Calculated results with some random noise added

SiC, mobile interstitial Br in charge state -1, 4H by approximate HSE06 → diffusion barrier (within the (0 0 1) plane) 1.3 eV